Values estimated by a neural network for known or invented materials (not first-principles results).

With ML-r2SCAN, we obtain for Sc2NiRuRh4B2 [P4/mbm] a shear modulus of 104 GPa.